ML estimates (not calculations):

compound, space group, method, G [GPa]
SnIn26N27, F-43m, ML-DFT-r2SCAN, 60
Nb2VTe4, P21/m, ML-r²SCAN+rVV10, 38
Zr6Ga2Ir3Pt, C222, ML-DFT-r2SCAN, 49
HgSbTe2, #166, ML-r²SCAN+rVV10, 14
Y13C67, P1, ML-DFT-r2SCAN, 78
MgGeB4Se4S, #6, ML-DFT-r2SCAN, 47
ZrZn3Ga3, #123, ML-DFT-r2SCAN, 41
Sr6Bi7O21, #115, ML-DFT-r2SCAN, 61
Tl2Cd2ZnS4, #72, ML-r²SCAN+rVV10, 12
CuZn2CoSe4, I-42m, ML-DFT-r2SCAN, 26
BaLu2O4, #62, ML-r²SCAN+rVV10, 75
Na2MgTi(PO4)2(SO4), #9, ML-DFT-r2SCAN, 45
Sr2MnRh4As3, #115, ML-DFT-r2SCAN, 47
BaMg7Ag4O10, #16, ML-DFT-r2SCAN, 46
Rb2Pb2Ti2O7, P-3m1, ML-DFT-r2SCAN, 20
Mn3As2, #164, ML-DFT-r2SCAN, 33
MgCo9Ge3B4, #175, ML-DFT-PBEsol, 109
S6CrO8Br, #225, ML-r²SCAN+U, 14
La7Ta3Mo4O30, #2, ML-DFT-r2SCAN, 43
Zr2Ta2S9, #4, ML-DFT-r2SCAN, 18
LaGe3, #63, ML-DFT-PBEsol, 47
NbV3O8, C2, ML-r²SCAN+U, 71
Ac2ZnO4, #64, ML-r²SCAN+rVV10, 63
ScMgNi, #62, ML-DFT-r2SCAN, 25
CaFe2Bi2Pb2WO12, #1, ML-r²SCAN+U, 46
ScPtCuAl, F-43m, ML-DFT-r2SCAN, 40
C12H9EuN2O8, Cc, ML-r²SCAN+rVV10, 11
Ca6SnPdO6, #212, ML-r²SCAN+U, 55
Zr4InGaN2, #187, ML-DFT-r2SCAN, 94
BaBiCrTcO6, R3, ML-DFT-r2SCAN, 77
Fr4HfS4, P-3m1, ML-r²SCAN+rVV10, 6
BaZn4Al8, #139, ML-DFT-r2SCAN, 35